Estimates, from a fitted model

For each compound: ML-estimated band gap [eV]; ML-estimated bulk modulus B [GPa]; ML-estimated Debye θ [K]
Yb0.06GeTe4Bi1.94 | 0.23 35 160
CuSbPbS2.02Se0.98 | 1.08 35 200
PrTaO4 (No. 15) | 4.54 160 400
Sr3FeSe4F | 1.17 48 230
CrBr2.49Cl0.51 | 1.67 19 180
Rh0.9Ir0.1S2 | 0.67 130 340
Nd4Si2.4Ge0.6S12 | 2.85 58 300
Mn2CoOsS6 | 0.82 69 320